Output of a DFT surrogate for known or invented materials:

We ran ML-r2SCAN on Mg3In9Fe8Ni4 (space group I4/mmm, #139) and found that its lowest plasmon is 13.4 eV. When MnRu2Rh (space group P4/mmm) is calculated with ML-r2SCAN, the interband ε2 (0.5 eV) is 116. We ran ML-r2SCAN+rVV10 with HSE06 band edges on KTaO3(110)/CdZnTe2(001) [zincblende (100)] and found that its conduction offset (film less substrate) is -1.18 eV. We ran ML-r2SCAN+rVV10 on Al2SnS4 (space group I4, #79) and found that its net moment is 0.000 μB/atom. When LaCrSn (space group P4/nmm, #129) is calculated with ML-r2SCAN (remark: probably metallic, and in good metals electrons carry most of the heat), the minimum lattice thermal conductivity is 0.545 W/(m K). When Ba3Zn3Si4Pd6 (space group Cmcm) is calculated with ML-r2SCAN, the absorption of a small sphere in water (700 to 1350 nm) is 6.41 μm²/μm³. We ran ML-r2SCAN+rVV10 shifted to the HSE06 gap on Co2SrBr6 (space group P-31m, #162) and found that its refractive index at 589 nm (along c) is 1.90. We ran ML-r2SCAN on TaGaCuPdPt2 (space group P3m1, #156) and found that its states at Fermi level is 0.401 per eV per atom. When substitutional Mg on the Li site in Li4UO5 (space group I4/m, #87) (growth conditions giving the lowest defect formation energy) is calculated with ML-r2SCAN with HSE06 band edges (remark: further charges may be stable), the formation energy with Fermi level at valence band top (charge +1) is -2.47 eV. We ran ML-r2SCAN on Ti7Si8SnS24 (space group R3, #146) and found that its highest plasma frequency is 0.59 eV. We ran ML-r2SCAN on Sc2NiPdAg2Ga2 (space group P-4m2, #115) and found that its reflectance (450 nm) is 41.0 %. We ran ML-r2SCAN+U on Ca2Ti8Cu3Ni3O24 (space group R32, #155) (temperature: 300 K) and found that its tunnelling percent of conductivity is 31.2.